Surrogate-model predictions for possibly hypothetical materials (not first-principles results)

| Compound | Symmetry | Case | Method | Remark | (+1/0) charge transition level above the VBM [eV] |
|---|---|---|---|---|---|
| C8H8HgN4S2 | Fdd2, #43 | interstitial N (N_i) | ML-DFT-HSE06 | further charges may be stable | 1.0 |
| Cu2ZnSnS4 | Pmn21 | In on Sn's site | ML-r2SCAN with HSE06 band edges | further charges may be stable | 0.0 |